Surrogate-model predictions

Within surrogate DFT-HSE06, a missing Hf atom paired with interstitial O in o-hafnium oxide in #29 (remark: shallow levels aren't counted) is found to have a (+2/0) thermodynamic transition level below the conduction band edge of 4.99 eV.
Within ML-predicted DFT-HSE06, Ga-site Sn paired with Ga-site W in GaP (gallium phosphide) (remark: shallow levels aren't counted) is found to have a donor ionization energy (+1/0) of 0.67 eV.
Within ML-DFT-HSE06, O-site Se paired with an interstitial Co atom in anatase titanium dioxide (remark: shallow levels aren't counted) is found to have a (+8/+7) thermodynamic transition level below the conduction band edge of 2.69 eV.
Within estimated DFT-HSE06, Si-site Al paired with C-site Mg in 4H-silicon carbide in #186 (remark: shallow levels aren't counted) is found to have a (−1/−2) thermodynamic transition level below the conduction band edge of 0.92 eV.
Si-site C paired with Si-site Na in α-quartz silica was studied in surrogate DFT-HSE06 (remark: shallow levels aren't counted), where its (−1/−2) thermodynamic transition level below the conduction band edge equals 4.35 eV.
Si-site Sn paired with Si-site Zn in beta-silicon nitride was studied in surrogate DFT-HSE06 (remark: shallow levels aren't counted), where its (0/−1) thermodynamic transition level below the conduction band edge equals 5 eV.
Within ML-estimated DFT-HSE06, Zr-site W paired with an interstitial N atom in monoclinic zirconia (remark: shallow levels aren't counted) is found to have a (+3/+1) thermodynamic transition level below the conduction band edge of 3.27 eV.
Ga-site Zr paired with an interstitial Be atom in β-gallium oxide was studied in ML-estimated DFT-HSE06 (remark: shallow levels aren't counted), where its (+3/+1) thermodynamic transition level below the conduction band edge equals 0.58 eV.
Zn-site Ta paired with a missing Zn atom in ZnO (zinc oxide) was studied in surrogate DFT-HSE06 (remark: shallow levels aren't counted), where its (+2/+1) thermodynamic transition level below the conduction band edge equals 2.46 eV.
Within ML-DFT-HSE06, Ga on B's site next to Na on B's site in BN in F-43m (remark: shallow levels aren't counted) is found to have a (0/−1) thermodynamic transition level below the conduction band edge of 4.07 eV.
Within ML-estimated DFT-HSE06, Zr-site Ag paired with Hf-site Si in monoclinic HfZrO4 (HZO) in #7 (ordered alloy structure) (remark: shallow levels aren't counted) is found to have a donor ionization energy (+1/0) of 4.9 eV.
Interstitial Fe next to interstitial N in wurtzite BeO in P63mc was studied in estimated DFT-HSE06 (remark: shallow levels aren't counted), where its (+2/+1) thermodynamic transition level below the conduction band edge equals 6.89 eV.